Estimated by a model fitted to DFT

surrogate r2SCAN run on zinc-blende GaP, mobile interstitial Sn, q = +4 finished: migration barrier = 2.06 eV
ML-HSE06 run on LaAlO3 (R-3c), +1 state of mobile interstitial Ta, rhombohedral finished: migration energy = 2.25 eV
ML-r2SCAN run on diamond, Y on C moving with a neighbouring V_C in the +1 charge state finished: migration barrier = 10.12 eV
ML-HSE06 run on GeO2, Fe_i in charge state 0, rutile finished: migration barrier = 0.37 eV
ML-predicted r2SCAN run on 3C-SiC, -1 state of Nb_Si bound to a nearest-neighbour Si vacancy finished: rate-limiting migration barrier = 4.46 eV